Estimated by a model fitted to DFT

## alpha-quartz O2Si in P3221, (Sc_Si–Cr_i) defect complex
ML-predicted DFT-HSE06 results
remark: shallow levels aren't counted
(1+/0) defect level above the top of the valence band: 3.82 eV

## CuAu-I ordered As2GaIn, (Te_As–Be_i) defect complex, an ordered alloy
estimated DFT-HSE06 results
remark: shallow levels aren't counted
(3+/1+) defect level below the bottom of the conduction band: 0.23 eV